- monolayer MoS2 on Ta(111): ML-r2SCAN+rVV10 with HSE06 band edges (remark: this method failed a lab check) n-type SBH 0.7 eV
- ZrC (100)/ML WSSe (S side down): ML-r2SCAN+rVV10 with HSE06 band edges (remark: this method failed a lab check) n-type SBH 0.2 eV